Estimates, from a fitted model

Each compound, then its ML-estimated elastic constant C11 [GPa]
SeS2: 14.8
Fe0.56Pt0.44: 297
EuFeAu: 103
Be0.142Al0.9088Cu2.9092Pt0.04: 161
Ni54Mn23In23: 142
Ca(HSe)2: 42.3
BaCo2S3: 81
Lu3(SiCu3)2: 185
La1.8Ba0.2CuO4: 244
TiIr2: 415
Sr2OsO4: 246
Ge0.8Sn0.2: 115
Mn0.25La0.75B1.99: 282
LaNi2Ge2C: 221
Ge0.0025Cl0.9975: 8.2
Fe0.18Co0.82: 240